Approximate values: calculated results with some random noise added.

Going by approximate HSE06 hybrid DFT, the trap depth Ec − Et (−/2−) for the Ta–Sc complex (Ta_Hf–Sc_Hf) in monoclinic HfO₂ should be 0.6 eV.
Property: trap level Et − Ev (+/0); system: B on N's site next to O on N's site in h-BN (P63/mmc); approximate HSE06 hybrid DFT value: about 2.2 eV.
Estimated binding energy Eb (V_Ge (q = -1) + Hᵢ (q = -1) ⇌ (V_Ge–Hᵢ) (q = -2), positive = bound) for the H–vacancy complex (Hᵢ–V_Ge) in diamond-cubic Ge (approximate HSE06 hybrid DFT): 2.4 eV.
Entry for orthorhombic thorium diselenide (001) on a rhombohedral RbLaO₂(0001) substrate: approximate r²SCAN+rVV10 separation work = 0.76 J m-2.
As for orthorhombic InGaN₂(100) [wurtzite (11-20)] on antifluorite potassium telluride (110), the conduction band step from K₂Te to InGaN₂ with approximate r²SCAN+rVV10 with HSE06 band edges comes out at -1.19 eV.
Our approximate r2SCAN meta-GGA estimate of the E_seg (from bulk Ge) for Tl substituting for Ge or Si at the Ge/Si(110) heterointerface (2D concentration of 0.8×10¹⁴ atoms per cm²) is about 0.02 eV.
The metastable trap level Et − Ev (+/0) obtained with approximate r2SCAN meta-GGA for the vacancy–N complex (V_Te–N_Te) in zinc-blende ZnTe (remark: N_Te–v_Te can rearrange into a lower defect) is 1.5 eV.
